Machine-learning estimates (not first-principles results).

When migration of the Se interstitial in MgHgSe2 (Cm, No. 8) (path: the easiest) is calculated with ML-r²SCAN+rVV10 on a learned potential's paths, the migration barrier is 0.27 eV.
When O vacancy diffusion in LaMoO5 (P21/c, No. 14) (ion charge: 2, path: the easiest) is calculated with ML-r²SCAN on a learned potential's paths, the migration barrier is 0.61 eV.
When migration of the Se interstitial in CaCdSe2 (Pmc21, No. 26) (path: the easiest) is calculated with ML-r²SCAN+rVV10 on a learned potential's paths, the migration barrier is 0.42 eV.
When migration of the Mg interstitial in MgWO4 (C2/m, No. 12) (ion charge: 3, path: the easiest) is calculated with ML-r²SCAN+U on a learned potential's paths, the migration barrier is 0.59 eV.
We ran ML-HSE06 on a learned potential's paths on S vacancy diffusion in HgZnBe2S4 (I-42m, No. 121) (ion charge: -2, path: the easiest) and found that its migration barrier is 1.33 eV.
We ran ML-r²SCAN on a learned potential's paths on F vacancy diffusion in Ba4Mg(SiN2)4F2 (P21/c, No. 14) (ion charge: -1, path: the easiest) and found that its migration barrier is 1.74 eV.
When H vacancy diffusion in LaNiSnH (Pnma, No. 62) (path: the easiest) is calculated with ML-r²SCAN on a learned potential's paths, the migration barrier is 0.95 eV.
We ran ML-HSE06 on a learned potential's paths on migration of the Se interstitial in InSe (Pnnm, No. 58) (path: the easiest) and found that its migration barrier is 0.73 eV.